Estimates, from a fitted model

# ML-estimated average atomic volume [Å³]; ML-estimated Debye temperature [K]; ML-estimated formation energy [eV/atom]
GaNaI₄O₁₂: 14.88, 250, -0.74
P₃Pd₂: 16.31, 335, -0.43
Al₂BaKH₃N₄: 12.89, 405, -0.90
Ho2BaS4: 25.4, 274, -2.43
Pb₂DyAl₃S₈: 23.4, 244, -1.26
K₀.₀₂Na₁.₉₈MnCl₄: 23.5, 263, -1.89
Ta₂Ag₂NbS₈: 19.13, 250, -0.88
CsBi₀.₆Cr₀.₄F₆: 18.13, 147, -2.41
MnPr₂BaSe₅: 26.7, 211, -1.90
NiLu₂O₄ (No. 64): 11.72, 365, -3.04
InPH₈C₅I₃: 17.51, 161, -0.10
P-3m1 BaNa2Ta2FeO8: 12.90, 400, -2.76
BiAlTeSe₆: 27.4, 177, -0.38
MgEuTeO₅F: 12.44, 415, -2.64
W₀.₈₅Co₀.₁₅C₀.₉₄: 10.18, 551, -0.12
VBa₂BrO₄: 19.84, 258, -2.97
Sn₆Rh₆Li: 17.45, 308, -0.54
CrCuF₆: 11.77, 347, -2.32
Ga₂PdBr₄.₈F₃.₂: 24.3, 163, -1.48
GaLi₃Rb₂O₄ (No. 72): 13.60, 387, -2.03
C2/m Tb2Cs3DyS6: 29.1, 240, -2.12
AlEr₆Sr₆HO₁₆: 14.45, 397, -3.49
BiCr₄LiO₁₄: 14.28, 296, -1.65
Ni₂AlP: 12.06, 412, -0.65